Rough figures, taken from calculations and perturbed at random.

For P$_{i}$ diffusion in rutile TiO$_2$ (net charge +5) (remark: In r2SCAN a form with the displaced host atom further from the guest, or the host further rearranged, lies up to 0.5 eV below the lowest compact form), the migration barrier (along [0 0 1]) at the approximate DFT-HSE06 level of theory is 0.78 eV.
Note that the approximate PBE0 transition level above valence band (0/-2) for an Al dopant on a Zr site complexed with an Al dopant on a Zr site (AlZr–AlZr) in monoclinic ZrO$_2$ (P2$_1$/c) is 2.68 eV.
With approximate DFT-r2SCAN, the free energy of segregation to grain boundaries for In-doped Ir at 400 K is -0.64 eV.
Next is Cl as an interstitial at the interface of Al0.25Ga0.75N on GaN(0001) (2.85×10¹⁴ per cm²) (remark: a nearly equal site gives another shift), where approximate DFT-HSE06 puts the partition energy (inside Al0.25Ga0.75N less inside GaN) at -0.09 eV.
